Q: What does ML-HSE06 give for C$_{4}$H$_{10}$N$_{14}$O$_{3}$ in P$\bar{1}$, #2?
A: The electronic contribution to the dielectric constant is 2.81.

Q: What does ML-r2SCAN+rVV10 with HSE06 band edges give for a tetragonal YB$_{4}$(110) contact on cubic CaS(100) (remark: this method failed a lab check)?
A: The E$_{c}$ − E$_{F}$ at the interface is 0.88 eV.

Q: What does ML-r2SCAN with HSE06's shift give for a-Sn$_{0.78}$Ti$_{0.08}$In$_{0.08}$Ta$_{0.06}$O$_{1.99}$ (remark: a learned potential made the glass; this method failed a lab check)?
A: The estimated optical band gap (Tauc) is 2.77 eV.

Q: What does ML-r²SCAN give for LaMoN3 in Pmc21?
A: The ΔH$_{f}$ is -1.08 eV atom⁻¹.

Task: estimate the ML-r²SCAN result for the (0 1 0) triclinic SrSmBi3O7 surface in P1 (remark: 4f levels left out).
Answer: IP 4.89 eV

Q: What does ML-HSE06 give for BaMgVF$_{6}$(11$\bar{2}$) in C2/c, #15 (from the bulk band edges)?
A: The IP is 4.45 eV.

Q: What does ML-HSE06 + SOC give for the Al$_{x}$Ga$_{1-x}$N (x = 0.1875)–In$_{x}$Al$_{1-x}$N (x = 0.3125) heterointerface on a (0001) AlN substrate (remark: this method failed a lab check)?
A: The conduction band discontinuity ΔE$_{c}$ (positive if higher in In$_{0.3125}$Al$_{0.6875}$N) is -0.55 eV.

Q: What does ML-r2SCAN+rVV10 with HSE06 band edges give for a cubic SrHg(100) contact on tetragonal AlInP$_{2}$(112) [zincblende (110)] (remark: this method failed a lab check)?
A: The E$_{c}$ − E$_{F}$ at the interface is 0.94 eV.

Task: estimate the ML-r²SCAN result for WCuGe2 in P63/mmc.
Answer: ΔH$_{f}$ 0.18 eV atom⁻¹

Task: estimate the ML-r2SCAN+rVV10 with HSE06 band edges result for P63/mmc Lu(0001) on P3121 Te(10-10) (remark: this method failed a lab check).
Answer: E$_{c}$ − E$_{F}$ at the interface 0.34 eV

Task: estimate the ML-r2SCAN on a learned potential's paths result for Zn migration by the interstitial mechanism in Ti2ZnO in P63/mmc (path: the easiest).
Answer: E$_{mig}$ 0.12 eV

Q: What does ML-r2SCAN+rVV10 give for Mo$_{5}$O$_{12}$H$_{6}$(010) in P1, #1?
A: The specific surface energy is 0.92 J/m^2.

Q: What does ML-r²SCAN give for PdAlO(AsO4) in I-4m2 (remark: without LO-TO splitting)?
A: The top zone-centre optical mode is 926 cm-1.

Q: What does ML-HSE06 give for C$_{10}$H$_{13}$NO$_{2}$ in P2$_{1}$, #4?
A: The estimated band gap is 4.88 eV.

Task: estimate the ML-r²SCAN result for Nb$_{4}$Co$_{5}$Bi$_{5}$ in I$\bar{4}$, #82.
Answer: ε$_{∞}$ (r2SCAN) 22.9

Task: estimate the ML-G0W0 with spin-orbit coupling result for Y$_{2}$Al$_{4}$CuMoO$_{11}$ in Cmcm, #63.
Answer: estimated band gap 2.51 eV

Task: estimate the ML-r2SCAN+rVV10 result for Fm-3m VN(100) on I41/a AgTcO4(001) (remark: this method failed a lab check).
Answer: work of separation 1.47 J/m^2

Q: What does ML-r2SCAN+rVV10 with HSE06 band edges give for the Pd(100)/1L-InSe junction (remark: this method failed a lab check)?
A: The E$_{c}$ − E$_{F}$ at the interface is 0.65 eV.

Q: What does ML-r2SCAN+rVV10 give for bilayer Sr2FeO2I2 (remark: this method failed a lab check)?
A: The work of separation is 0.281 J/m^2.

Q: What does ML-r²SCAN give for LiPt(11$\bar{2}$1) in P$\bar{6}$m2, #187?
A: The specific surface energy is 1.45 J/m^2.

Q: What does ML-r²SCAN give for NiCs$_{2}$Ir$_{2}$ in Ibam, #72 (remark: without LO-TO splitting)?
A: The top zone-centre optical mode is 318 cm-1.

Task: estimate the ML-HSE06 + SOC result for Si0.5625Ge0.4375/In0.0625Ga0.9375As on Si0.75Ge0.25(110) (remark: this method failed a lab check).
Answer: conduction band discontinuity ΔE$_{c}$ (positive if higher in In$_{0.0625}$Ga$_{0.9375}$As) 0.14 eV

Task: estimate the ML-r2SCAN+rVV10 result for Ca$_{3}$TlBi$_{2}$ in P4/mmm, #123.
Answer: unscreened plasma frequency 5.39 eV

Q: What does ML-r2SCAN+rVV10 give for Be$_{2}$Ga$_{2}$Te$_{5}$ in P$\bar{3}$m1, #164?
A: The effective mass (holes) is 0.76 m_0.

Task: estimate the ML-r2SCANh result for LiAc$_{2}$HS$_{3}$ in Immm, #71.
Answer: static dielectric constant ε$_{0}$ 19.9

Q: What does ML-r²SCAN give for Ni$_{2}$GeBi in Pmn2$_{1}$, #31?
A: The room-temperature resistivity is 15.7 μΩ cm.

Task: estimate the ML-r2SCAN with HSE06's shift result for a-Ti$_{0.54}$Lu$_{0.24}$Nb$_{0.22}$O$_{1.99}$ (remark: a learned potential made the glass; this method failed a lab check).
Answer: estimated optical band gap (Tauc) 4.18 eV

Q: What does ML-HSE06 give for Na$_{4}$Cu$_{2}$TiSnO$_{8}$ in P$\bar{1}$, #2?
A: The electronic contribution to the dielectric constant is 3.77.

Q: What does ML-r2SCAN+rVV10 give for CaCuSnS$_{2}$ in R$\bar{3}$m, #166?
A: The estimated band gap is 0.00 eV.

Task: estimate the ML-r²SCAN result for HfNiBi$_{2}$ in Pnma, #62.
Answer: shear modulus G 23.9 GPa

Task: estimate the ML-r²SCAN result for AgBiF5 in C2/c.
Answer: estimated band gap 0.71 eV

Task: estimate the ML-r2SCAN+rVV10 with HSE06 band edges result for a hexagonal La(0001) contact on ilmenite-type CaSnO$_{3}$(0001) (remark: this method failed a lab check).
Answer: E$_{c}$ − E$_{F}$ at the interface -0.14 eV